Machine-learning estimates, not calculations

A complex of a single Mn atom replacing Hf and one K atom in place of a host Hf atom at nearest-neighbour separation in monoclinic HfO2 (P21/c) was studied in surrogate HSE06 (remark: shallow levels aren't counted), where its +1/0 thermodynamic level (from VBM) equals 0.79 eV.